Surrogate-model predictions

compound & system & theory & migration barrier [eV] \\
\hline
zinc-blende ZnS & interstitial Ge atoms with charge +4 & ML-predicted r2SCAN & 1.87 \\